{"compound": "PbSnO3/BaGeO3 on La0.5Y0.5Al0.25Sc0.75O3(001)", "method": "an ML model of a dielectric-dependent hybrid + SOC", "remark": "this method failed a lab check", "hole barrier from the first layer into the second [eV]": 0.43}
{"compound": "interface of Sr0.5Pb0.5HfO3 with BaHf0.75Ge0.25O3 on PbHf0.75Ti0.25O3(001)", "method": "an ML model of a dielectric-dependent hybrid + SOC", "remark": "this method failed a lab check", "hole barrier from the first layer into the second [eV]": 1.15}
{"compound": "SrTiO3/Ba0.5Ca0.5TiO3 on BaTiO3(001)", "method": "an ML model of a dielectric-dependent hybrid + SOC", "remark": "this method failed a lab check", "hole barrier from the first layer into the second [eV]": 0.08}
{"compound": "interface of KNbO3 with BaSn0.25Ti0.75O3 on AgTaO3(001)", "method": "an ML model of a dielectric-dependent hybrid + SOC", "remark": "this method failed a lab check", "hole barrier from the first layer into the second [eV]": 0.02}
{"compound": "interface of Sr0.5Pb0.5HfO3 with BaSn0.5Ge0.5O3 on BaSn0.5Ge0.5O3(001)", "method": "an ML model of a dielectric-dependent hybrid + SOC", "remark": "this method failed a lab check", "hole barrier from the first layer into the second [eV]": 1.05}
{"compound": "interface of β-Ga2O3 with β-Al0.75In0.5Ga0.75O3 on β-Al0.5In0.25Ga1.25O3(010)", "method": "an ML model of a dielectric-dependent hybrid + SOC", "remark": "this method failed a lab check", "hole barrier from the first layer into the second [eV]": -0.04}
{"compound": "interface of Ba0.5Sr0.5TiO3 with SrSnO3 on K0.5Na0.5NbO3(001)", "method": "an ML model of a dielectric-dependent hybrid + SOC", "remark": "this method failed a lab check", "hole barrier from the first layer into the second [eV]": 1.04}
{"compound": "β-Sc2S3/β-AlIn0.25Ga0.75O3 on β-Al0.75Ga1.25O3(010)", "method": "an ML model of a dielectric-dependent hybrid + SOC", "remark": "this method failed a lab check", "hole barrier from the first layer into the second [eV]": 0.36}
{"compound": "interface of LaGaO3 with PbTiO3 on CaTiO3(001)", "method": "an ML model of a dielectric-dependent hybrid + SOC", "remark": "this method failed a lab check", "hole barrier from the first layer into the second [eV]": -1.43}
{"compound": "β-Al0.25In0.5Ga1.25O3/β-Al0.75Ga1.25O3 on β-Ga2O3(−201)", "method": "an ML model of a dielectric-dependent hybrid + SOC", "remark": "this method failed a lab check", "hole barrier from the first layer into the second [eV]": 0.47}
{"compound": "KTa0.25Sb0.75O3/KTa0.75Sb0.25O3 on KNbO3(001)", "method": "an ML model of a dielectric-dependent hybrid + SOC", "remark": "this method failed a lab check", "hole barrier from the first layer into the second [eV]": -0.06}
{"compound": "β-Al0.75Ga1.25O3/β-Al0.5In0.5GaO3 on β-Al0.75Ga1.25O3(−201)", "method": "an ML model of a dielectric-dependent hybrid + SOC", "remark": "this method failed a lab check", "hole barrier from the first layer into the second [eV]": -0.59}
{"compound": "β-Ga2O3/β-Al1.25In0.5Ga0.25O3 on β-In0.5Ga1.5O3(001)", "method": "an ML model of a dielectric-dependent hybrid + SOC", "remark": "this method failed a lab check", "hole barrier from the first layer into the second [eV]": 0.24}
{"compound": "interface of Sr0.5Ca0.5Zr0.75Ti0.25O3 with Ba0.5Sr0.5TiO3 on SrSnO3(001)", "method": "an ML model of a dielectric-dependent hybrid + SOC", "remark": "this method failed a lab check", "hole barrier from the first layer into the second [eV]": -0.71}
{"compound": "LaSc0.75Y0.25O3/NaSbO3 on PrScO3(001)", "method": "an ML model of a dielectric-dependent hybrid + SOC", "remark": "this method failed a lab check", "hole barrier from the first layer into the second [eV]": 0.45}
{"compound": "interface of Ba0.5Sr0.5HfO3 with BaTi0.25Ge0.75O3 on SrTiO3(001)", "method": "an ML model of a dielectric-dependent hybrid + SOC", "remark": "this method failed a lab check", "hole barrier from the first layer into the second [eV]": -0.48}
{"compound": "interface of BaHf0.75Ge0.25O3 with PbHfO3 on SrTiO3(001)", "method": "an ML model of a dielectric-dependent hybrid + SOC", "remark": "this method failed a lab check", "hole barrier from the first layer into the second [eV]": -1.10}
{"compound": "interface of KNb0.5Sb0.5O3 with Sr0.5Pb0.5SnO3 on LaInO3(001)", "method": "an ML model of a dielectric-dependent hybrid + SOC", "remark": "this method failed a lab check", "hole barrier from the first layer into the second [eV]": -0.51}
{"compound": "interface of NaNbO3 with LaAlO3 on NaNbO3(001)", "method": "an ML model of a dielectric-dependent hybrid + SOC", "remark": "this method failed a lab check", "hole barrier from the first layer into the second [eV]": -0.14}
{"compound": "CaSnO3/La0.5Bi0.5GaO3 on SrHf0.25Ti0.75O3(001)", "method": "an ML model of a dielectric-dependent hybrid + SOC", "remark": "this method failed a lab check", "hole barrier from the first layer into the second [eV]": -1.45}
{"compound": "interface of Ba0.5Pb0.5HfO3 with LaGa0.5Sc0.5O3 on KTaO3(001)", "method": "an ML model of a dielectric-dependent hybrid + SOC", "remark": "this method failed a lab check", "hole barrier from the first layer into the second [eV]": 0.52}
{"compound": "interface of β-Al0.25In0.25Ga1.5O3 with β-(In0.125Ga0.875)2O3 on β-Al0.5Ga1.5O3(−201)", "method": "an ML model of a dielectric-dependent hybrid + SOC", "remark": "this method failed a lab check", "hole barrier from the first layer into the second [eV]": -0.02}
{"compound": "interface of Ba0.5Pb0.5HfO3 with BaSn0.25Ti0.75O3 on Ba0.5Sr0.5HfO3(001)", "method": "an ML model of a dielectric-dependent hybrid + SOC", "remark": "this method failed a lab check", "hole barrier from the first layer into the second [eV]": 0.29}
{"compound": "Ba0.5Pb0.5ZrO3/Ba0.5Sr0.5Hf0.25Sn0.75O3 on La0.5Bi0.5ScO3(001)", "method": "an ML model of a dielectric-dependent hybrid + SOC", "remark": "this method failed a lab check", "hole barrier from the first layer into the second [eV]": 1.21}